Estimates for ideal, clean interfaces

Within ML-estimated r2SCAN+rVV10, the hexagonal Ru(0001)/trigonal Sb₂Te(0001) interface is found to have a work of separation W_sep of 2.2 J m⁻².

Within ML-estimated r2SCAN+rVV10, F-43m InAs(110) on C2/m BaBiO3(111) is found to have a work of separation W_sep of 1.4 J m⁻².